Fe1 Ge1 O4 Rh1 (space group Imma, #74); ML-r2SCAN+U; electron band mass: 2.4 mₑ
C10H6N2O2 (space group P-1); ML-r2SCAN+rVV10; electron band mass: 4 mₑ
H32 Mn1 N2 O8 P2 Si18 (space group P-1, #2); ML-r2SCAN+rVV10; electron band mass: 5 mₑ
C17H16N4S (space group C2/c, #15); ML-r2SCAN+rVV10; electron band mass: 6 mₑ
SrNiCo2O6 (space group Cmcm); ML-r2SCAN+U; electron band mass: 4 mₑ
Ag1 K5 O2 Se1 (space group P4/mmm, #123); ML-r2SCAN+rVV10; electron band mass: 1.1 mₑ
La1 Ni2 O12 Pu2 Zr1 (space group Cm, #8); ML-DFT-r2SCAN; electron band mass: 12 mₑ
As2 Ga1 K2 Na1 (space group Ibam, #72); ML-r2SCAN+rVV10; electron band mass: 0.20 mₑ
Ba1 Pd1 Se1 (space group Cmcm, #63); ML-DFT-r2SCAN; electron band mass: 0.5 mₑ
Ca4Ta2InGaO12 (space group P63); ML-DFT-r2SCAN; electron band mass: 1.1 mₑ
Al2 Li3 O6 V1 (space group C2/m, #12); ML-r2SCAN+U; electron band mass: 11 mₑ
Cr1 Sb1 Se5 Sn1 Sr1 Zn1 (space group P-1, #2); ML-DFT-r2SCAN; electron band mass: 1.2 mₑ
AgCSbH2S2 (space group P-1, #2); ML-DFT-r2SCAN; electron band mass: 0.7 mₑ
Ba4 F17 Y3 (space group P1, #1); ML-DFT-r2SCAN; electron band mass: 0.9 mₑ
Br6 Cs2 Mo1 Tl1 (space group Fm-3m, #225); ML-r2SCAN+U+rVV10; electron band mass: 1.2 mₑ
C6H16Cl6HfO2S2 (space group P21/c, #14); ML-r2SCAN+rVV10; electron band mass: 19 mₑ